1. TiSb2(110) deposited on In4Se3(010): ML-r²SCAN+rVV10 (remark: this method failed a lab check) ideal work of separation 0.69 J/m2
2. Ba2Ga2O5(100) surface [Pbam, No. 55], from the bulk band edges: ML-DFT-HSE06 ionization potential (IP) 5.48 eV
3. Si3Ge–amorphous Lu0.8Hf0.2O1.6 interface: ML-r²SCAN with hybrid band edges (remark: a learned potential made the glass; this method failed a lab check) conduction band offset (CBO, Lu0.8Hf0.2O1.6 relative to Si3Ge) 2.01 eV
4. Zn2Si2AsP3(010) surface [P2, No. 3], from the bulk band edges: ML-DFT-HSE06 ionization potential (IP) 5.74 eV
5. CoAl(110) on Ti2N(111) (anti-rutile structure): ML-r²SCAN+rVV10 (remark: this method failed a lab check) ideal work of separation 3.11 J/m2
6. InGaAsTe [R3m, No. 160]: ML-DFT-HSE06 estimated bandgap energy 0.26 eV
7. La2S6O21(001) surface [P-1, No. 2], from the bulk band edges: ML-DFT-HSE06 ionization potential (IP) 10.14 eV
8. Ba3Zn3Cu2Rh6O17 [Pnma, No. 62]: ML-DFT-r2SCAN estimated bandgap energy 0.64 eV
9. Cd7MgTi12O32(201) surface [Cm, No. 8]: ML-r²SCAN+rVV10 E_surf 1.17 J/m2
10. PdBi2/monolayer BiOBr contact: ML-r²SCAN+rVV10 with HSE06 band edges (remark: this method failed a lab check) barrier height Φ_Bn -0.44 eV
11. VS2/monolayer HfSe2 contact: ML-r²SCAN+rVV10 work per unit area to rigidly separate the interface 0.27 J/m2
12. Pt6GaAl [P4/mmm, No. 123]: ML-DFT-r2SCAN estimated bandgap energy 0.00 eV